Rough figures, taken from calculations and perturbed at random

Crystal	System	Method	3D migration barrier [eV]
aluminum arsenide (AlAs)	vanadium hopping between interstitial positions, neutral charge state, unpaired electrons: 5	approximate r²SCAN	0.88